ML estimates for known or invented materials

Crystal & Symmetry & System & Functional & E$_{f}$ (close antisite pair) [eV] \\
\hline
AlGaAg$_{4}$ & P-1, triclinic & interchange of one Al atom and one Ag atom, charge: 0 & ML-DFT (r2SCAN) & 0.2 \\